Re: ML-estimated formation enthalpy of VDy₂
It's 0.25 eV atom⁻¹. Re: ML-estimated point of fusion of GdO₅
It's 730 K. Re: ML-estimated electron effective mass of Mo₅.₆Fe₂.₄O₂₃
It's 30 m₀. Re: ML-estimated point of fusion of Mn₅Cd₃
It's 1200 K. Re: ML-estimated elastic constant c13 of Cs₆Eu₃O₁₅P₂Zr₂
It's 33.9 gigapascals. Re: ML-estimated Debye temperature of NbAgSe₄
It's 190 kelvins. Re: ML-estimated E_g of Sr₂Os₁.₉₂Cr₀.₀₈O₇
It's 0.08 electronvolts. Re: ML-estimated electronic dielectric constant of SiSn2S6 (R3)
It's 4.83. Re: ML-estimated thermal conductivity of SrBiPbO₃F
It's 1.10 W/m·K. Re: ML-estimated highest Γ-point phonon frequency of Cs₃SeI
It's 101 wavenumbers. Re: ML-estimated rigidity modulus of Ce₀.₁Er₀.₉ (P6₃/mmc, No. 194)
It's 29.2 GPa. Re: ML-estimated lattice constant c of ZnSn₀.₉Ge₀.₁Bi₂O₆ (P4mm, No. 99)
It's 10.55 ångströms.